{"compound": "Al2AuPd9", "space_group": "P4/mmm, tetragonal", "method": "ML-DFT-r2SCAN", "imaginary part of the interband dielectric function at 2 eV": 18.8}
{"compound": "Nb5Ru4B", "space_group": "P2/m", "method": "ML-DFT-r2SCAN", "imaginary part of the interband dielectric function at 2 eV": 33.3}
{"compound": "Ba2In2Mg", "space_group": "C2/m, monoclinic", "method": "ML-DFT-r2SCAN", "imaginary part of the interband dielectric function at 2 eV": 15.2}
{"compound": "Mg3P3S2SbY3", "space_group": "P4/mmm, tetragonal", "method": "ML-DFT-r2SCAN", "imaginary part of the interband dielectric function at 2 eV": 3.45}
{"compound": "AgMg4", "space_group": "I4/mmm, tetragonal", "method": "ML-DFT-r2SCAN", "imaginary part of the interband dielectric function at 2 eV": 13.8}
{"compound": "C2Co2LaSc", "space_group": "P-4m2, tetragonal", "method": "ML-DFT-r2SCAN", "imaginary part of the interband dielectric function at 2 eV": 17.0}
{"compound": "YMg6La6", "space_group": "P6/mmm", "method": "ML-DFT-r2SCAN", "imaginary part of the interband dielectric function at 2 eV": 19.3}
{"compound": "CHo2S", "space_group": "R-3m, rhombohedral", "method": "ML-DFT-r2SCAN", "imaginary part of the interband dielectric function at 2 eV": 7.8}
{"compound": "CuPd2Rh4Sn", "space_group": "P4/mmm, tetragonal", "method": "ML-DFT-r2SCAN", "imaginary part of the interband dielectric function at 2 eV": 22.6}
{"compound": "V5Ru6Ir", "space_group": "Immm", "method": "ML-DFT-r2SCAN", "imaginary part of the interband dielectric function at 2 eV": 48.6}
{"compound": "Si2Au6In", "space_group": "C2/m", "method": "ML-DFT-r2SCAN", "imaginary part of the interband dielectric function at 2 eV": 21.1}
{"compound": "LaSi4Ti2", "space_group": "Immm, orthorhombic", "method": "ML-DFT-r2SCAN", "imaginary part of the interband dielectric function at 2 eV": 18.0}